Approximate values from a learned model for real and hypothetical materials

Compound; Space group; Case; Method; Remark; Result
Ca6In2ON; Fm-3m; (110) surface; ML-r²SCAN; -; specific surface energy 0.88 J/m^2
Ba3NF3; P2_1/m, monoclinic; C dopant on a N site (C(N)); ML-r2SCAN with HSE06 band edges; further charges may be stable; (1+/0) donor level above the valence band 0.95 eV